Predictions of a model fitted to DFT

crystal & functional & remark & electron barrier from the first layer into the second [eV] \\
\hline
In0.3125Al0.6875P/In0.1875Al0.375Ga0.4375As0.75Sb0.25 on AlAs0.875Sb0.125(001) & ML-HSE06+SOC & this method failed a lab check & 0.23 \\
In$_{0.8125}$Ga$_{0.1875}$As$_{0.1875}$P$_{0.8125}$/In$_{0.5}$Ga$_{0.5}$As$_{0.9375}$P$_{0.0625}$ heterostructure, coherently strained to (001)-oriented In$_{0.375}$Ga$_{0.625}$As & ML-HSE06+SOC & this method failed a lab check & -0.20 \\
HgZnSe (62.5% Hg)/InAs heterostructure, coherently strained to (001)-oriented InP & ML-HSE06+SOC & this method failed a lab check & 0.27 \\
AlGaSb (50% Al)/Hg$_{0.25}$Zn$_{0.25}$Mg$_{0.5}$Se heterostructure, coherently strained to (001)-oriented InAs & ML-HSE06+SOC & this method failed a lab check & -0.84 \\
In$_{0.5}$Al$_{0.0625}$Ga$_{0.4375}$As/InAlP (50% In) heterostructure, coherently strained to (001)-oriented GaAs$_{0.875}$Sb$_{0.125}$ & ML-HSE06+SOC & this method failed a lab check & 0.47 \\
AlAs0.625Sb0.375/InP on InP(110) & ML-HSE06+SOC & this method failed a lab check & -0.57 \\
InGaSb (50% In)/In$_{0.25}$Al$_{0.625}$Ga$_{0.125}$Sb heterostructure, coherently strained to (110)-oriented GaSb & ML-HSE06+SOC & this method failed a lab check & 0.45 \\
In$_{0.3125}$Ga$_{0.6875}$As$_{0.375}$Sb$_{0.625}$/Al$_{0.0625}$Ga$_{0.9375}$As$_{0.75}$P$_{0.25}$ heterostructure, coherently strained to (001)-oriented GaSb & ML-HSE06+SOC & this method failed a lab check & -0.11 \\
Cd$_{0.8125}$Mg$_{0.1875}$Se$_{0.375}$Te$_{0.625}$/Hg$_{0.125}$Cd$_{0.875}$S$_{0.125}$Te$_{0.875}$ heterostructure, coherently strained to (001)-oriented CdTe & ML-HSE06+SOC & this method failed a lab check & -0.19 \\
MgS/Al$_{0.75}$Ga$_{0.25}$As$_{0.25}$Sb$_{0.75}$ heterostructure, coherently strained to (110)-oriented InP & ML-HSE06+SOC & this method failed a lab check & 0.03 \\
AlAsSb (50% Sb)/GaAsSb (56.25% Sb) heterostructure, coherently strained to (001)-oriented InP & ML-HSE06+SOC & this method failed a lab check & -0.33 \\
In$_{0.3125}$Al$_{0.6875}$As$_{0.1875}$P$_{0.8125}$/Al$_{0.125}$Ga$_{0.875}$As$_{0.8125}$Sb$_{0.1875}$ heterostructure, coherently strained to (001)-oriented In$_{0.25}$Al$_{0.75}$As & ML-HSE06+SOC & this method failed a lab check & -0.04 \\
HgZnSe (31.25% Hg)/AlGaAs (18.75% Al) heterostructure, coherently strained to (001)-oriented AlP & ML-HSE06+SOC & this method failed a lab check & 0.75 \\
InGaN (12.5% In)/AlGaN (87.5% Al) heterostructure, coherently strained to (0001)-oriented ZnO & ML-HSE06+SOC & this method failed a lab check & 1.40 \\
Cd$_{0.25}$Mg$_{0.75}$S$_{0.625}$Se$_{0.375}$/In$_{0.75}$Ga$_{0.25}$As$_{0.875}$P$_{0.125}$ heterostructure, coherently strained to (001)-oriented InP & ML-HSE06+SOC & this method failed a lab check & -0.86 \\
GaAsSb (50% Sb)/In$_{0.125}$Al$_{0.4375}$Ga$_{0.4375}$Sb heterostructure, coherently strained to (001)-oriented In$_{0.75}$Al$_{0.25}$As & ML-HSE06+SOC & this method failed a lab check & 0.62 \\
InAsP (68.75% P)/InAlAs (6.25% In) heterostructure, coherently strained to (001)-oriented GaAs$_{0.25}$Sb$_{0.75}$ & ML-HSE06+SOC & this method failed a lab check & 0.53 \\
AlAsP (81.25% P)/InAlP (31.25% In) heterostructure, coherently strained to (001)-oriented GaP & ML-HSE06+SOC & this method failed a lab check & 0.11 \\
In$_{0.1875}$Al$_{0.125}$Ga$_{0.6875}$As/InAlAs (31.25% In) heterostructure, coherently strained to (001)-oriented InAs & ML-HSE06+SOC & this method failed a lab check & 0.61 \\
Hg$_{0.125}$Mg$_{0.875}$S$_{0.9375}$Te$_{0.0625}$/HgMgSe (25% Hg) heterostructure, coherently strained to (001)-oriented Hg$_{0.25}$Mg$_{0.75}$Se & ML-HSE06+SOC & this method failed a lab check & -0.37 \\
In$_{0.5}$Ga$_{0.5}$As$_{0.9375}$Sb$_{0.0625}$/Al$_{0.5625}$Ga$_{0.4375}$P$_{0.375}$Sb$_{0.625}$ heterostructure, coherently strained to (001)-oriented InP & ML-HSE06+SOC & this method failed a lab check & 0.88 \\
GaAs/In$_{0.6875}$Al$_{0.3125}$As$_{0.75}$Sb$_{0.25}$ heterostructure, coherently strained to (001)-oriented InP & ML-HSE06+SOC & this method failed a lab check & 0.10 \\
Ge/Hg$_{0.1875}$Zn$_{0.0625}$Cd$_{0.3125}$Mg$_{0.4375}$S$_{0.75}$Se$_{0.25}$ heterostructure, coherently strained to (110)-oriented GaAs & ML-HSE06+SOC & this method failed a lab check & -0.29 \\
InAs/In$_{0.625}$Ga$_{0.375}$As$_{0.5}$P$_{0.5}$ heterostructure, coherently strained to (001)-oriented InP & ML-HSE06+SOC & this method failed a lab check & 0.35 \\
GaAs/Hg0.6875Cd0.3125S on GaAs(001) & ML-HSE06+SOC & this method failed a lab check & -1.14 \\
InAlAs (68.75% In)/InGaP (50% In) heterostructure, coherently strained to (001)-oriented AlAs$_{0.625}$Sb$_{0.375}$ & ML-HSE06+SOC & this method failed a lab check & 0.25 \\
Zn0.375Cd0.625Se/InAs on CdS(001) & ML-HSE06+SOC & this method failed a lab check & -0.35 \\
Zn0.375Cd0.625Se/Hg0.4375Mg0.5625S0.1875Se0.8125 on Hg0.6875Mg0.3125Se(001) & ML-HSE06+SOC & this method failed a lab check & -0.12 \\
In0.0625Ga0.9375As/In0.1875Al0.8125As0.75Sb0.25 on AlAs0.5Sb0.5(001) & ML-HSE06+SOC & this method failed a lab check & 0.76 \\
AlAsSb (12.5% Sb)/InP heterostructure, coherently strained to (001)-oriented InP & ML-HSE06+SOC & this method failed a lab check & -0.36 \\
In0.5Al0.25Ga0.25As/Al0.4375Ga0.5625As0.5Sb0.5 on GaSb(001) & ML-HSE06+SOC & this method failed a lab check & 0.56 \\
ZnTe/Hg$_{0.4375}$Cd$_{0.4375}$Mg$_{0.125}$S$_{0.6875}$Se$_{0.125}$Te$_{0.1875}$ heterostructure, coherently strained to (001)-oriented ZnTe & ML-HSE06+SOC & this method failed a lab check & -1.53 \\